Neural-network predictions for real and hypothetical materials (not first-principles results)

When amorphous As44S56 is calculated with ML-r²SCAN+D3 (remark: a learned potential made the glass), the estimated gap without tail states is 2.04 eV.
We ran ML-HSE06 on amorphous As29Ga9Te62 (remark: a learned potential made the glass) and found that its estimated gap without tail states is 1.32 eV.